Estimated by a model fitted to DFT

[ML-estimated HSE06] bixbyite In2O3 (Ia-3), interstitial H next to interstitial H: binding energy (neutral pair from neutral constituents, > 0 is attractive) = -0.28 eV
[estimated HSE06] wurtzite GaN (P6_3mc), Na–vacancy defect pair (Na_i–V_Ga): binding energy (Fermi energy at the valence band edge, > 0 is attractive) = 0.29 eV
[ML-estimated HSE06] ordered Hf0.5Zr0.5O2 (Pc), Lu–Cd defect pair (Lu_Zr–Cd_Hf), an ordered alloy: binding energy (Cd_Hf⁰ + Lu_Zr⁻ ⇌ (Cd_Hf–Lu_Zr)⁻, > 0 is attractive) = 0.42 eV
[ML-predicted HSE06] alpha-quartz O2Si (P3_221), Cu–P defect pair (Cu_i–P_Si): binding energy (P_Si⁺ + Cu_i⁺ ⇌ (P_Si–Cu_i)²⁺, > 0 is attractive) = -1.29 eV
[ML-estimated HSE06] 4H-CSi, Sn–Cl defect pair (Sn_C–Cl_C): binding energy (Cl_C³⁺ + Sn_C⁰ ⇌ (Cl_C–Sn_C)³⁺, > 0 is attractive) = 0.1 eV
[ML-estimated HSE06] monoclinic HfO2, K–Ba defect pair (K_i–Ba_Hf): binding energy (Ba_Hf²⁻ + K_i⁺ ⇌ (Ba_Hf–K_i)⁻, > 0 is attractive) = 0.78 eV
[surrogate HSE06] wurtzite OZn, Ti–Ga defect pair (Ti_Zn–Ga_Zn): binding energy (Fermi energy at the conduction band edge, > 0 is attractive) = -0.51 eV
[ML-HSE06] InGaZnO4 (P2/m), W on In's site next to interstitial F, an ordered alloy: binding energy (Fermi energy at mid-gap, > 0 is attractive) = 1.3 eV
[surrogate HSE06] hafnon (HfO4Si), Na–Fe defect pair (Na_i–Fe_Si): binding energy (neutral pair from neutral constituents, > 0 is attractive) = 5.82 eV
[ML-estimated HSE06] monoclinic Ga2O3, N–La defect pair (N_O–La_Ga): binding energy (Fermi energy at mid-gap, > 0 is attractive) = -0.35 eV
[ML-HSE06] beta-N4Si3, H–In defect pair (H_i–In_Si): binding energy (In_Si⁻ + H_i⁻ ⇌ (In_Si–H_i)²⁻, > 0 is attractive) = -0.35 eV
[ML-predicted HSE06] α-Al2O3, N–Be defect pair (N_O–Be_Al): binding energy (Fermi energy at the conduction band edge, > 0 is attractive) = -0.74 eV